{"compound": "amorphous In2O3-SnO2-GeO2 (29.8 mol% SnO2 and 28.4 mol% GeO2, balance In2O3)", "method": "ML-r2SCAN+rVV10", "remark": "a learned potential made the glass", "elastic modulus (E) [GPa]": 105}
{"compound": "amorphous Ge44Si18As12Se26", "method": "ML-r2SCAN+rVV10", "remark": "a learned potential made the glass", "elastic modulus (E) [GPa]": 52.7}
{"compound": "amorphous Si0.76N0.14H0.1 (mass density 2.344 g cm⁻³)", "method": "ML-r2SCAN+rVV10", "remark": "a learned potential made the glass", "elastic modulus (E) [GPa]": 116}
{"compound": "amorphous SnO2-ZnO-ZrO2 (24 mol% ZnO and 21 mol% ZrO2, balance SnO2)", "method": "ML-r2SCAN+rVV10", "remark": "a learned potential made the glass", "elastic modulus (E) [GPa]": 124}
{"compound": "amorphous B61Sb29Al10 oxide", "method": "ML-r2SCAN+rVV10", "remark": "a learned potential made the glass", "elastic modulus (E) [GPa]": 43.8}
{"compound": "amorphous Al2O3-ZrO2-TiO2 (32.5 mol% Al2O3 and 19.9 mol% TiO2, balance ZrO2)", "method": "ML-r2SCAN+rVV10", "remark": "a learned potential made the glass", "elastic modulus (E) [GPa]": 143}
{"compound": "amorphous S33As28Te22Nb17", "method": "ML-r2SCAN+rVV10", "remark": "a learned potential made the glass", "elastic modulus (E) [GPa]": 26.4}
{"compound": "amorphous Al2O3-SiO2-P2O5 (19.8 mol% SiO2 and 5.4 mol% P2O5, balance Al2O3)", "method": "ML-r2SCAN+rVV10", "remark": "a learned potential made the glass", "elastic modulus (E) [GPa]": 138}
{"compound": "amorphous Si0.34N0.51H0.15 (mass density 1.859 g cm⁻³)", "method": "ML-r2SCAN+rVV10", "remark": "a learned potential made the glass", "elastic modulus (E) [GPa]": 102}
{"compound": "amorphous Zn69N21Au10", "method": "ML-r2SCAN", "remark": "a learned potential made the glass; the modulus is about 15% above a fully relaxed glass's", "elastic modulus (E) [GPa]": 74}
{"compound": "amorphous HfO2-TiO2-Nb2O5 (39.6 mol% TiO2 and 4.2 mol% Nb2O5, balance HfO2)", "method": "ML-r2SCAN+rVV10", "remark": "a learned potential made the glass", "elastic modulus (E) [GPa]": 134}
{"compound": "amorphous HfO2-TiO2-La2O3 (24.7 mol% TiO2 and 7.5 mol% La2O3, balance HfO2)", "method": "ML-r2SCAN+rVV10", "remark": "a learned potential made the glass", "elastic modulus (E) [GPa]": 130}
{"compound": "amorphous B35Ta34Hf21Sc10 oxide", "method": "ML-r2SCAN+rVV10", "remark": "a learned potential made the glass", "elastic modulus (E) [GPa]": 87}
{"compound": "amorphous Si0.94B0.06O0.94N0.68", "method": "ML-r2SCAN+rVV10", "remark": "a learned potential made the glass", "elastic modulus (E) [GPa]": 136}
{"compound": "amorphous Co64B21Si15", "method": "ML-r2SCAN", "remark": "a learned potential made the glass; the modulus is about 15% above a fully relaxed glass's", "elastic modulus (E) [GPa]": 196}
{"compound": "amorphous Au52Ba48 oxide", "method": "ML-r2SCAN+rVV10", "remark": "a learned potential made the glass", "elastic modulus (E) [GPa]": 38.8}
{"compound": "amorphous Se37Sb28Ga24Te11", "method": "ML-r2SCAN+rVV10", "remark": "a learned potential made the glass", "elastic modulus (E) [GPa]": 30.2}
{"compound": "amorphous Al15Se35S50", "method": "ML-r2SCAN+rVV10", "remark": "a learned potential made the glass", "elastic modulus (E) [GPa]": 15.9}
{"compound": "amorphous La2O3-Nb2O5 (26 mol% Nb2O5, balance La2O3)", "method": "ML-r2SCAN+rVV10", "remark": "a learned potential made the glass", "elastic modulus (E) [GPa]": 79}
{"compound": "amorphous Sb54Ge32As14", "method": "ML-r2SCAN+rVV10", "remark": "a learned potential made the glass", "elastic modulus (E) [GPa]": 41.2}
{"compound": "amorphous Fe53W28N19", "method": "ML-r2SCAN", "remark": "a learned potential made the glass; the modulus is about 15% above a fully relaxed glass's", "elastic modulus (E) [GPa]": 171}
{"compound": "amorphous Fe64Si27Ta9", "method": "ML-r2SCAN", "remark": "a learned potential made the glass; the modulus is about 15% above a fully relaxed glass's", "elastic modulus (E) [GPa]": 166}
{"compound": "amorphous Sc2O3-P2O5-La2O3-GeO2 (19.8 mol% GeO2, 17.1 mol% P2O5 and 15.3 mol% La2O3, balance Sc2O3)", "method": "ML-r2SCAN+rVV10", "remark": "a learned potential made the glass", "elastic modulus (E) [GPa]": 96}
{"compound": "amorphous Se66Sb29Ag5", "method": "ML-r2SCAN+rVV10", "remark": "a learned potential made the glass", "elastic modulus (E) [GPa]": 20.8}
{"compound": "amorphous Co63Nb25Fe12", "method": "ML-r2SCAN", "remark": "a learned potential made the glass; the modulus is about 15% above a fully relaxed glass's", "elastic modulus (E) [GPa]": 156}
{"compound": "amorphous Ti65Ni18Al17", "method": "ML-r2SCAN", "remark": "a learned potential made the glass; the modulus is about 15% above a fully relaxed glass's", "elastic modulus (E) [GPa]": 109}
{"compound": "amorphous Ta32Sb8Se40S20", "method": "ML-r2SCAN+rVV10", "remark": "a learned potential made the glass", "elastic modulus (E) [GPa]": 47.0}
{"compound": "amorphous SnO2-Ga2O3-SiO2 (25 mol% Ga2O3 and 16.2 mol% SiO2, balance SnO2)", "method": "ML-r2SCAN+rVV10", "remark": "a learned potential made the glass", "elastic modulus (E) [GPa]": 118}
{"compound": "amorphous Ni90Mg10 oxide", "method": "ML-r2SCAN+rVV10", "remark": "a learned potential made the glass", "elastic modulus (E) [GPa]": 108}
{"compound": "amorphous Ni43W34La12P11", "method": "ML-r2SCAN", "remark": "a learned potential made the glass; the modulus is about 15% above a fully relaxed glass's", "elastic modulus (E) [GPa]": 117}
{"compound": "amorphous Ta56Si25Y19 oxide", "method": "ML-r2SCAN+rVV10", "remark": "a learned potential made the glass", "elastic modulus (E) [GPa]": 85}
{"compound": "amorphous Al2O3-ZrO2-Y2O3 (29.1 mol% ZrO2 and 6 mol% Y2O3, balance Al2O3)", "method": "ML-r2SCAN+rVV10", "remark": "a learned potential made the glass", "elastic modulus (E) [GPa]": 148}